# Approximate values from a learned model for materials that may not exist

P63/mmc Os(0001) on F-43m BP(110) by ML-r²SCAN+rVV10 (remark: this method failed a lab check) → work of separation per unit area 3.72 J m-2
KZn2BO3F2 in No. 155 by ML-r²SCAN → estimated bandgap 4.16 eV